Estimates, from a fitted model

# ML-estimated high-frequency permittivity; ML-estimated thermal conductivity [W/(cm K)]
CuIr2Te0.28S3.72 | 12.5 0.0421
BaAg0.06Pb0.94O3 | 6.6 0.0201
cubic Re0.2W0.8O3 (Pm-3m, no. 221) | 6.2 0.075
PbZr0.88Ti0.12O3 | 5.5 0.0148
Ce3FeAlS7 | 5.8 0.0134
In3BiF12 | 2.54 0.0126
AgInS12Ge5 | 5.6 0.0108
Na4ErC2ClO7 | 2.50 0.0151
Li3CaFe3Mo6O25 | 4.19 0.0247
CdInAsO | 9.8 0.0394
monoclinic Sr3P2 (C2/m, no. 12) | 7.4 0.0176
ZnO0.8Te0.2 | 5.2 0.0470
Mg4PdO6 | 4.06 0.053
Hg0.25Cd0.75Se | 7.3 0.0162
Ba5Si2C2O13 | 2.84 0.0179
Mn2GeS2Se2 | 7.1 0.0173
RbCrBi | 10.7 0.0193
Gd4Ta3BO15 | 4.30 0.0232
La2TeS2 | 7.0 0.0189
SnCl4 | 2.90 0.0125
Fe0.2Co0.8F3 | 2.86 0.0331
SbP | 23.7 0.092
P42nm GaSnSbO6 | 3.90 0.257
La2Bi2ZnSe7 | 11.1 0.0051